Estimates, from a fitted model

For each compound: ML-estimated linear thermal expansion coefficient [10⁻⁶ K⁻¹]; ML-estimated formation enthalpy [eV per atom]; ML-estimated polycrystalline shear modulus [GPa]
Hf3GeC2 = 7.4 -1.00 125
GaAs$_{0.1}$Sb$_{0.9}$ = 6.5 -0.23 34.5
CdY2Si2 = 11.6 -0.73 60
ZrB$_4$ (P4/mbm, No. 127) = 5.9 -0.65 193
Sn$_{0.74}$V$_{0.21}$S$_{1.4}$O$_{0.6}$ = 11.4 -0.95 19.0
Al$_{2.01}$SiO$_{4.43}$F$_{1.87}$H$_{0.13}$ = 7.6 -3.50 113
BaHfO$_8$P$_2$ = 7.8 -3.21 40.0
Sr$_3$Ge$_4$P$_6$ = 10.5 -0.66 33.0